1. C11H10Br2O3 in P21, #4, H(i): ML-r2SCAN with HSE06 band edges (remark: further charges may be stable) (0/+) donor level above the valence band 1.98 eV
2. Cl1 I2 Sb1 in P-1, #2: ML-r2SCAN estimated band gap 2.51 eV
3. Cd2 Mg1 Te3 in Cmc21, #36, (110) surface: ML-r2SCAN+rVV10 VBM depth below vacuum 5.87 eV
4. ordered Hg0.25Cd0.5Zn0.25Sb in P21, #4, V(Sb): ML-DD-RSH-CAM (remark: further charges may be stable) (-/0) acceptor level above the valence band 0.18 eV
5. 4H-SiC–a-LuNbO4 interface: ML-r2SCAN with hybrid band edges (remark: a learned potential made the glass; this method failed a lab check) CBO (LuNbO4 − 4H-SiC) -0.20 eV
6. Ir(111) on YAlO3(100) (orthorhombic perovskite structure): ML-r2SCAN+rVV10 with HSE06 band edges Ec − EF at the interface 3.83 eV
7. ZrO2-terminated cubic perovskite-type barium zirconate (001)–cadmium (0001) interface: ML-r2SCAN+rVV10 (remark: this method failed a lab check) reversible work per unit area to separate the interface into two free surfaces 0.65 J/m^2
8. Li2 P2 S6 in C2/m, #12, (001) surface: ML-r2SCAN+rVV10 VBM depth below vacuum 6.58 eV